Y$_{2}$Mg$_{6}$Pt$_{3}$ [P$\bar{6}$2m, hexagonal] was studied in ML-r²SCAN, where its electronic density of states at the Fermi level N(E$_{F}$) equals 0.506 per eV per atom.

Within ML-r2SCAN+rVV10, Y$_{9}$Th$_{3}$Sn$_{4}$Te$_{8}$ [P3m1, trigonal] is found to have an electronic density of states at the Fermi level N(E$_{F}$) of 0.360 per eV per atom.